Q: What does ML-r²SCAN+rVV10 give for the Ir(111)/TaSi2(10−11) interface (remark: this method failed a lab check)?
A: The work of separation is 4.60 J m⁻².

Q: What does ML-r2SCAN give for Cr6Ga2CN (Fm-3m)?
A: The ωp is 2.21 eV.

Q: What does ML-r²SCAN+rVV10 give for the cubic GeTe(111)/InN(10-10) interface (remark: this method failed a lab check)?
A: The work of separation is 1.46 J m⁻².

Task: estimate the ML-r²SCAN with HSE06 band edges result for VRh3/ZnO(000-1) (remark: this method failed a lab check).
Answer: n-type SBH 0.12 eV

Q: What does ML-r²SCAN+rVV10 give for Cs3CuCl5 (Ibam)?
A: The effective mass of electrons is 19.8 mₑ.

Q: What does ML-HSE06 + spin-orbit coupling give for In0.6875Al0.3125As0.5625Sb0.4375/MgSe0.3125Te0.6875 on GaSb(110) (remark: this method failed a lab check)?
A: The conduction band step from the first layer to the second layer is 0.97 eV.

Task: estimate the ML-r2SCAN result for Nb6Si2O11(0001) (P-3m1).
Answer: ionization potential (IP) 5.56 eV

Q: What does ML-HSE06 give for zinc-site cobalt (CoZn) in BaZnAsF (P4/nmm) (remark: further charges may be stable)?
A: The (−/0) thermodynamic transition level above the valence band edge is 0.80 eV.

Q: What does ML-HSE06 + spin-orbit coupling give for the Zn0.875Mg0.125O–GaN heterointerface, (0001) orientation, at the in-plane lattice constant of Al0.6875Ga0.3125N (remark: this method failed a lab check)?
A: The conduction band step from the first layer to the second layer is 0.22 eV.

Q: What does ML-r2SCAN give for La2YTi2N6 (I4/mmm)?
A: The estimated band gap Eg is 0.00 eV.

Task: estimate the ML-r2SCAN result for HfNbSb (I4/mmm).
Answer: ωp 3.62 eV

Task: estimate the ML model of a dielectric-dependent hybrid + spin-orbit coupling result for the Bi0.5La0.5ScO3–LaAlO3 heterointerface, (001) orientation, at the in-plane lattice constant of YScO3 (remark: this method failed a lab check).
Answer: valence band step from the second layer to the first layer 0.79 eV